{"compound": "Pd3Te (palladium telluride)", "space_group": "Fm-3m", "method": "ML-r2SCAN meta-GGA", "bulk modulus [GPa]": 139}
{"compound": "film of Cu (111) [Fm-3m] on Pr2O2Te (102) [I4/mmm]", "method": "ML-r2SCAN+rVV10", "remark": "this method failed a lab check", "work of separation [J/m²]": 1.09}
{"compound": "MgAg (110) [Pm-3m]/ThSe2 (100) [Pnma] interface", "method": "ML-r2SCAN+rVV10 with HSE06 band edges", "remark": "this method failed a lab check", "electron barrier [eV]": -0.16}
{"compound": "MgMoO4 (magnesium molybdenum oxide)", "space_group": "Pnma", "system": "(110) face, from the bulk band edges", "method": "ML-HSE06 hybrid DFT", "ionization potential [eV]": 9.33}
{"compound": "CaGa2O4 (calcium gallium oxide)", "space_group": "P21", "method": "ML-r2SCAN meta-GGA", "shear modulus [GPa]": 37.0}
{"compound": "TbTiB4", "space_group": "Pbam", "system": "(021) surface", "method": "ML-r2SCAN meta-GGA", "surface energy [J/m²]": 2.51}
{"compound": "SrSnO3/Ba0.5Sr0.5ZrO3 on PbZrO3(001)", "method": "an ML model of a dielectric-dependent hybrid+SOC", "remark": "this method failed a lab check", "hole barrier from the first layer into the second [eV]": -0.10}
{"compound": "β-In0.5Al1.5O3/β-Ga2O3 heterojunction on β-Al0.25Ga1.75O3(−201)", "method": "an ML model of a dielectric-dependent hybrid+SOC", "remark": "this method failed a lab check", "electron barrier from the first layer into the second [eV]": -0.98}
{"compound": "MgMnPt2O6 (magnesium manganese platinum oxide)", "space_group": "Cmmm", "system": "oxygen self-interstitial (O_{i})", "method": "ML-r2SCAN with HSE06 band edges", "remark": "further charges may be stable", "transition level above valence band (+1/0) [eV]": 0.37}
{"compound": "Ga2Ge (gallium germanide)", "space_group": "Pnma", "system": "(210) face", "method": "ML-r2SCAN meta-GGA", "adsorption energy of H by r2SCAN [eV]": 0.12}
{"compound": "ZrNb4Mn5 intermetallic", "space_group": "P4/mmm", "method": "ML-DFT-LDA", "bulk modulus [GPa]": 234}
{"compound": "Zn0.875Cd0.125Se/Zn0.5625Mg0.4375S0.3125Se0.5Te0.1875 on GaAs0.5Sb0.5(001)", "method": "ML-HSE06+SOC", "remark": "this method failed a lab check", "electron barrier from the first layer into the second [eV]": 0.35}